Estimates for ideal, clean interfaces

Crystal & Functional & Remark & Work of separation [J/m^2] \\
\hline
P63/mmc Cd(0001) on Pm-3m MgPd(110) & ML-r²SCAN+rVV10 & - & 1.75 \\
Pt₃Sn (111)/OsB₂ (110) interface & ML-r²SCAN+rVV10 & this method has passed no lab check, and failed one on pairs that react & 3.26 \\
Fddd Ag2SO4(001) on P63/mmc K3Sb(0001) & ML-r²SCAN+rVV10 & - & 1.26 \\
hexagonal Pt₂B (0001)/M-LiTa₃O₈ (110) & ML-r²SCAN+rVV10 & this method failed a lab check: work of separation & 0.82 \\
monoclinic Nb₆C₅ (111̄)/cubic LaRh₂ (111) & ML-r²SCAN+rVV10 & - & 3.06 \\
tetragonal TiSb₂ (101)/cubic SnTe (100) & ML-r²SCAN+rVV10 & this method failed a lab check: work of separation & 0.87 \\
TaN (101̄1) [P6̄2m]/cubic LaRh₂ (110) & ML-r²SCAN+rVV10 & - & 3.17 \\
rhombohedral In₆WO₁₂ (0001)/trigonal SrMg₂Sb₂ (0001) & ML-r²SCAN+rVV10 & - & 0.98 \\
AuCu3-type TmIn₃ (110)/cubic AuZn (100) & ML-r²SCAN+rVV10 & - & 2.3 \\
hexagonal Co (0001)/L12 ScRh₃ (110) & ML-r²SCAN+rVV10 & - & 3.75 \\
C40 TaGe₂ (101̄1)/bcc Na (110) & ML-r²SCAN+rVV10 & - & 1.38 \\
Pnma GeSe(001) on Fm-3m Rb2S(110) & ML-r²SCAN+rVV10 & - & 0.59 \\
P6/mmm YB2(10-11) on Pm-3m LaPd3(111) & ML-r²SCAN+rVV10 & - & 2.43 \\
tetragonal Zr₂Ni (110)/cubic AuZn (111) & ML-r²SCAN+rVV10 & - & 3.53 \\
C49 ZrSi₂ (010)/cubic InAs (110) & ML-r²SCAN+rVV10 & this method failed a lab check: work of separation & 1.81 \\
orthorhombic V₂B₃ (010)/hexagonal SrPd₅ (101̄0) & ML-r²SCAN+rVV10 & - & 4.38 \\